This document contains no calculations or measurements, only machine-learned estimates of what each named method would give. Some random noise has been added.

Q: What is the estimated HSE06 pair binding strength (energy by which the neutral pair lies below its separate neutral constituents) for the nearest-neighbour configuration of one As atom in place of a host Si atom and a substitutional Y atom in Si (Fd-3m)? A: about 2.2 eV.
In the estimated r2SCAN description of the Sn-on-Si substitution at the SiGe(110) face beneath a layer of V3Ge (remark: an idealized interface), the dopant segregation energy (best interface site relative to the semiconductor interior, negative if the interface is preferred) is -0.01 eV.
Based on estimated HSE06, the defect-pair binding energy (all species neutral, positive for attraction) for the first-neighbour pair formed by a single Y atom replacing Si and substitutional Ga in silicon is estimated at about 1.1 eV.
The estimated HSE06 data give the pair binding strength (energy by which the neutral pair lies below its separate neutral constituents) for the Ga_Si substitutional defect with substitutional Sn on the Si site as its nearest neighbour in SiGe (F-43m) as 0.3 eV.
Note that the estimated HSE06 neutral-pair binding energy (positive when the pair is more stable than its separate neutral parts) for a vacancy on the Se sublattice immediately neighbouring a single Ta atom replacing Mo in monolayer MoSe2 is 1.3 eV.
